Machine-learning estimates for known or invented materials (not calculations):

compound  functional  remark  result
BaGe/Ge(001)  ML-DFT-r2SCAN  -  interface energy 0.30 J m⁻²
melt-quenched amorphous Te0.49S0.31Ge0.2  ML-r²SCAN with HSE06's shift  a learned potential made the glass; this method failed a lab check  predicted optical band gap (Tauc) 0.86 eV